# Properties predicted by machine learning for real and hypothetical materials

ML-r²SCAN+rVV10 predicts that CsBi2VO6 [Pca21] has a me* of 2.20 m0.